{"formula": "AgCd2GaTe4", "sg": "Pmn2_1, no. 31", "xc": "ML-r²SCAN+rVV10", "incompressibility [GPa]": 44.4}
{"formula": "AgGaNY2 (010)", "sg": "Pmc2_1, no. 26", "xc": "ML-r2SCAN", "surface energy per unit area [J/m^2]": 1.24}
{"formula": "H14La6NaO15P2Sn2", "sg": "P-1, no. 2", "xc": "ML-HSE06", "predicted bandgap [eV]": 2.64}
{"formula": "crystalline Sc on amorphous ZrO2", "xc": "ML-r2SCAN", "remark": "a learned potential made the glass; this method failed a lab check", "gate electrode EWF [eV]": 3.49}